A fitted model's guesses for materials that may not exist:

Formula  Space group  System  Theory  Remark  Result
Pm-3m ErMg(110) on P-3m1 CaMg2N2(0001)  -  -  ML-r2SCAN+rVV10  this method failed a lab check  W_sep 1.21 J/m2
(001) LiPd2Ga surface  No. 139  -  ML-DFT-r2SCAN  -  electron work function 3.49 eV
fluorite CaF2  -  -  ML-r2SCAN, quasi-harmonic to first order  -  mean linear thermal expansion coefficient at 300 K from r2SCAN 18.4 ×10⁻⁶ K⁻¹
CoGaGe2  No. 166  -  ML-DFT-r2SCAN  -  predicted E_gap 0.00 eV
(111) GdMg3 surface  No. 225  -  ML-DFT-r2SCAN  -  surface energy γ 1.05 J/m2
AgYV2Se4  No. 72  -  ML-DFT-r2SCAN  -  incompressibility 65 GPa
ZnSn7  Fm-3m  (100) surface  ML-DFT-r2SCAN  -  electron work function 4.16 eV
(10-1) Hf2CaP surface  No. 11  -  ML-DFT-r2SCAN  -  electron work function 2.70 eV
SrHfSnS5  P21/m  (10-1) surface  ML-r2SCAN+rVV10  -  VBM depth below vacuum 5.95 eV
MgZr6Al4Sn  No. 12  -  ML-DFT-r2SCAN  -  shear modulus G 64 GPa
interface of GaP with Al0.8125Ga0.1875As0.25P0.75 on a (001) GaAs0.1875P0.8125 substrate  -  -  ML-HSE06 with spin–orbit coupling  this method failed a lab check  ΔEv (GaP relative to Al0.8125Ga0.1875As0.25P0.75) 0.33 eV
Sc2Hf2N3  No. 166  -  ML-optB86b-vdW  -  formation energy per atom -1.81 eV per atom